Surrogate-model predictions for real and hypothetical materials (not simulated directly)

Calculations on Sr3CaPt2O9 [P-3m1] with ML-r2SCAN yield a bulk modulus B of 139 GPa.
With ML-r2SCAN, we obtain for the YZn3–H-terminated diamond(111) interface an interfacial energy of 0.1 J m⁻².
With ML-HSE06, we obtain for FrAgMgS2 [Cmme] an electronic dielectric constant of 4.2.
Calculations on Zr6SbSn2 [P-62m] with ML-r2SCAN yield a bulk modulus B of 112 GPa.